Estimates, from a fitted model

compound | ML-estimated bulk modulus [gigapascals]
MnFe₂NiO₆ (space group No. 148): 198
KAuN₂: 25.2
Mn5Pd8: 141
Mg₂CoSi₃: 100
Ti2InTe: 86
Sn₀.₂Ge₀.₈Se: 34.9
Ba(BH₄)₂: 21.7
CaIrS₃: 90
Ba₂H₃Pd₃I₁₃: 12.8
Pt(IO₃)₂: 45.4
FeSO3F: 51
Fe₃C₂: 210
LiCdNi2F7: 85
Ga₆Si₂Fe₃O₁₆: 156
Ba₅As₃H: 32.4
CaP7: 42.3
Gd₄KMnO₈: 121
Na₂MgCl₄: 27.0
Fe₁.₉₂Ti₁.₀₈O₄: 142
Ag₂GeS₂: 51
NdCo7P6O24: 108
ordered SmLi₀.₂₅K₀.₇₅O₂: 81
platinum hydride (PtH): 215
Na2PdO3: 97
Ni₆Pt₅: 228
LiInFe₄O₈ (space group No. 216): 166
K₂MgO₄: 49.8
europium fluorobromide (EuBrF): 47.9
GdAl₇Si₃: 82
Mg(BBr₄)Br: 11.1
MgRuP: 131
NdCuPO: 116